Predictions of a model fitted to DFT for known or invented materials (not calculations).

[ML-r2SCAN+rVV10 with HSE06 band edges] Ti5Se4(100)/SnTe(110) stack (remark: this method failed a lab check): n-SBH = 0.1 eV
[ML-DFT (r2SCAN)] Hf2TiN4 [P2/m], (10-4) surface: γ_surf = 1.3 J/m2